Machine-learning estimates, not calculations

surrogate HSE06 run on baddeleyite-type hafnia, fluorine interstitial next to a chromium interstitial finished: association energy (Crᵢ⁰ + Fᵢ⁻¹ → (Crᵢ–Fᵢ)⁻¹, energy released on pairing) = 0.33 eV